To the reader: each result here is what a machine-learned model estimates the named functional would give, not a calculation or measurement. Some random noise has been added.

Question: For a vacancy on the O sublattice paired with Mg at a site normally held by Sc at nearest-neighbour distance in bixbyite Sc2O3, what is the pair dissociation energy (energy needed to split the neutral pair into isolated neutral defects) in ML-predicted HSE06? Answer: 3.9 eV.
The work of separation (relaxed, with the impurity staying on whichever surface gives the lower energy) that ML-predicted r2SCAN+rVV10 assigns to NiAl(110) on α-MoB-type WB(110) with C at a dose of 5.4e14 cm^-2 between them (remark: this method has passed no lab check, and failed one on pairs that react) is 3.3 J/m2.
In ML-predicted r2SCAN, the bulk-to-interface transfer energy (dopant energy at the best interface site minus that in the semiconductor) associated with Te on a host lattice site at the interface between V3Ge and Si(001) (remark: an idealized interface) is -1.3 eV.
In the case of a defect pair in cuprite Cu2O with the Ge-on-Cu substitution next to a single Pd interstitial, the binding energy (cost of moving the two defects far apart, all species neutral) from ML-predicted HSE06 is about 1.8 eV.
Within the ML-predicted HSE06 approximation, the pair binding strength (energy by which the neutral pair lies below its separate neutral constituents) for the first-neighbour pair formed by substitutional Na and interstitial Na in Si takes the value 1.85 eV.
